Estimates from a network trained on simulations for possibly hypothetical materials (not calculations).

Crystal, Functional, Free energy of segregation to grain boundaries [eV]
Ca in Mo at 450 K, ML-DFT (r2SCAN), -1.52
Ag with Br in solid solution (600 K), ML-DFT (r2SCAN), -0.53
C in Pd at 800 K, ML-DFT (r2SCAN), -0.22
W with Cl in solid solution (750 K), ML-DFT (r2SCAN), -2.79
Au with Ti in solid solution (850 K), ML-DFT (r2SCAN), -0.12
Ga in Ti at 500 K, ML-DFT (r2SCAN), -0.24
In in Pd at 850 K, ML-DFT (r2SCAN), -0.09
Al with Zn in solid solution (500 K), ML-DFT (r2SCAN), -0.16
Cu with Cr in solid solution (750 K), ML-DFT (r2SCAN), -0.30
Ta with Mg in solid solution (650 K), ML-DFT (r2SCAN), -0.64
Ni with Zn in solid solution (400 K), ML-DFT (r2SCAN), -0.18
Ag with O in solid solution (400 K), ML-DFT (r2SCAN), -0.42
Ru with I in solid solution (650 K), ML-DFT (r2SCAN), -1.43
Zr in Al at 650 K, ML-DFT (r2SCAN), -0.43
Ru with Y in solid solution (600 K), ML-DFT (r2SCAN), -1.12
Rh with F in solid solution (700 K), ML-DFT (r2SCAN), -1.36
W with Tc in solid solution (800 K), ML-DFT (r2SCAN), -0.59
Ti with La in solid solution (850 K), ML-DFT (r2SCAN), -0.41
W with Nb in solid solution (600 K), ML-DFT (r2SCAN), -0.33
Ag with Ga in solid solution (850 K), ML-DFT (r2SCAN), -0.19
H in Au at 600 K, ML-DFT (r2SCAN), -0.13
Ta with Ba in solid solution (600 K), ML-DFT (r2SCAN), -1.69
Rh with Zr in solid solution (650 K), ML-DFT (r2SCAN), -0.55
Cu with Ba in solid solution (750 K), ML-DFT (r2SCAN), -2.28
Co with Cr in solid solution (600 K), ML-DFT (r2SCAN), -0.20
Mo with Na in solid solution (650 K), ML-DFT (r2SCAN), -1.14
Tl in Al at 800 K, ML-DFT (r2SCAN), -0.74
Ru with Al in solid solution (650 K), ML-DFT (r2SCAN), -0.36
Cu with H in solid solution (800 K), ML-DFT (r2SCAN), -0.20
Cu with H in solid solution (900 K), ML-DFT (r2SCAN), -0.19
Al with F in solid solution (400 K), ML-DFT (r2SCAN), -0.79
Sc in Au at 900 K, ML-DFT (r2SCAN), -0.14